Task: estimate the ML-r²SCAN+rVV10 result for a film of Fd-3m SrPd2(100) on R-3m BaTiF6(11-20) (remark: this method failed a lab check).
Answer: separation work 0.94 J/m²

Task: estimate the ML-r²SCAN+rVV10 result for a film of I-42m Cu2ZnGeSe4(001) on P42/mnm SnO2(101) (remark: this method failed a lab check).
Answer: separation work 0.76 J/m²

Task: estimate the ML-r²SCAN+rVV10 result for I4/mcm Mo2B(211) on I-42d CuInSe2(103) (remark: this method failed a lab check).
Answer: separation work 2.30 J/m²

Task: estimate the ML-r²SCAN+rVV10 result for Pm-3m PdCu3(110) on P21/c Ba2Bi2O5(100) (remark: this method failed a lab check).
Answer: separation work 1.21 J/m²

Task: estimate the ML-r²SCAN+rVV10 result for P63/mmc BN(0001) on P-3m1 Co2AlSi2(0001) (remark: this method failed a lab check).
Answer: separation work 0.36 J/m²

Q: What does ML-r²SCAN+rVV10 give for a film of P3121 AlAsO4(0001) on F-43m AgI(110) (remark: this method failed a lab check)?
A: The separation work is 0.40 J/m².

Q: What does ML-r²SCAN+rVV10 give for a film of R-3c Ba3W2O9(11-23) on F-43m CdS(110) (remark: this method failed a lab check)?
A: The separation work is 0.59 J/m².

Q: What does ML-r²SCAN+rVV10 give for a film of P4/mmm FePd(001) on Fm-3m SrS(100) (remark: this method failed a lab check)?
A: The separation work is 1.11 J/m².

Task: estimate the ML-r²SCAN+rVV10 result for Fm-3m NdS(100) on Im-3m W(110), fit 3 (remark: this method failed a lab check).
Answer: separation work 2.08 J/m²

Q: What does ML-r²SCAN+rVV10 give for Fm-3m LiBr(100) on F-43m GaP(100) (remark: this method failed a lab check)?
A: The separation work is 0.48 J/m².

Task: estimate the ML-r²SCAN+rVV10 result for a film of Fm-3m Al(111) on P-3m1 La2O2Se(0001) (remark: this method failed a lab check).
Answer: separation work 0.97 J/m²

Task: estimate the ML-r²SCAN+rVV10 result for a film of P63/mmc La(0001) on Pa-3 MgTe2(100) (remark: this method failed a lab check).
Answer: separation work 2.60 J/m²